Estimates from a network trained on simulations for real and hypothetical materials (not calculations):

LaInWO₆ (space group P3̄1c) by ML-r²SCAN → bulk modulus K 137 GPa
Sr3Sc5Cu3Ag2Se13 (space group P63) by ML-r²SCAN → bulk modulus K 58 GPa
CsK₂ReO₄ (space group I4̄) by ML-r²SCAN → bulk modulus K 32.9 GPa
La4P3F (space group Cmmm) by ML-r2SCAN+rVV10 → bulk modulus K 77 GPa
Ti₂Zn₃PdRh (space group Immm) by ML-r²SCAN → bulk modulus K 149 GPa
Cs₃Bi₂F₉ (space group P321) by ML-r²SCAN → bulk modulus K 20.6 GPa
NbIrB3 (space group Cmcm) by ML-r²SCAN → bulk modulus K 310 GPa
HoCu4Hf (space group F-43m) by ML-r²SCAN → bulk modulus K 127 GPa
YCu₄Si₃ (space group P4/mmm) by ML-r²SCAN → bulk modulus K 130 GPa
NiOsSb₄ (space group P2₁) by ML-r²SCAN → bulk modulus K 114 GPa
BaFe₄P₁₂ (space group P6₃/mmc) by ML-r²SCAN → bulk modulus K 144 GPa
(NO4)5NaTa6Cl20 (space group Cm) by ML-r²SCAN → bulk modulus K 10.5 GPa
RuPd₂Zn₅ (space group I4/mmm) by ML-r²SCAN → bulk modulus K 156 GPa
Sr₂TaVRe₂O₁₄ (space group R3) by ML-r²SCAN → bulk modulus K 38.9 GPa
ordered La₃Si₀.₅Ge₀.₅S₂ (space group P3̄m1) by ML-r2SCAN+rVV10 → bulk modulus K 73 GPa
Li9Hf20N30 (space group C2) by ML-r²SCAN → bulk modulus K 182 GPa